# Output of a DFT surrogate (not first-principles results)

We ran ML-DFT-r2SCAN on Y2NiFe7 (P2/c, monoclinic) and found that its ⟨ε2^inter⟩ (800–2500 nm) is 41.5. We ran ML-DFT-r2SCAN on Fe5Ni6Rh (Cmmm) and found that its product of resistivity and electron mean free path along the most favourable axis is 8.6 ×10⁻¹⁶ Ω m².